Calculated results with some random noise added

{"compound": "monoclinic HfO₂", "space_group": "P2₁/c, monoclinic", "system": "substitutional tin on the hafnium site paired with substitutional nitrogen on the oxygen site", "method": "approximate HSE06", "binding energy E_b for (N_O-Sn_Hf)⁺¹ from N_O⁺¹ + Sn_Hf⁰ (positive means attraction) [eV]": 0.3}
{"compound": "zinc-blende Si₀.₅Ge₀.₅", "space_group": "F4̄3m, cubic", "system": "silicon monovacancy paired with substitutional phosphorus on the silicon site, ordered mixed crystal", "method": "approximate HSE06", "remark": "P_Si–v_Si(-2) can rearrange into a lower defect; P_Si–v_Si can rearrange into a lower defect; P_Si(+1) can rearrange into a lower defect", "binding energy E_b for (P_Si-V_Si)⁻² from P_Si⁺¹ + V_Si⁻³ (positive means attraction) [eV]": 0.88}
{"compound": "4H-SiC", "system": "hydrogen interstitial paired with substitutional germanium on the silicon site", "method": "approximate HSE06", "binding energy E_b for n-type limit, E_F = E_c (positive means attraction) [eV]": 0.17}
{"compound": "α-quartz SiO2", "space_group": "P3221", "system": "Hf on Si's site next to N on O's site", "method": "approximate HSE06", "binding energy E_b for (Hf_Si-N_O)⁰ from Hf_Si⁰ + N_O⁰ (positive means attraction) [eV]": -0.15}
{"compound": "GaAs", "system": "gallium monovacancy paired with substitutional nitrogen on the arsenic site", "method": "approximate HSE06", "remark": "v_Ga can rearrange into a lower defect", "binding energy E_b for (N_As-V_Ga)⁻² from N_As⁰ + V_Ga⁻² (positive means attraction) [eV]": 0.38}
{"compound": "molybdenite (MoS₂)", "space_group": "P6₃/mmc, hexagonal", "system": "hydrogen interstitial paired with substitutional nitrogen on the sulfur site", "method": "approximate HSE06", "binding energy E_b for p-type limit, E_F = E_v (positive means attraction) [eV]": 2.95}
{"compound": "HfZrO4", "space_group": "Pc", "system": "Ga on Hf's site next to W on Hf's site, an ordered alloy", "method": "approximate HSE06", "remark": "a level of Ga_Hf–W_Hf may be missing", "binding energy E_b for (Ga_Hf-W_Hf)⁺¹ from Ga_Hf⁻¹ + W_Hf⁺² (positive means attraction) [eV]": 0.45}
{"compound": "Si", "system": "carbon interstitial paired with a carbon interstitial", "method": "approximate HSE06", "binding energy E_b for (Cᵢ-Cᵢ)⁻¹ from Cᵢ⁻¹ + Cᵢ⁰ (positive means attraction) [eV]": 2.9}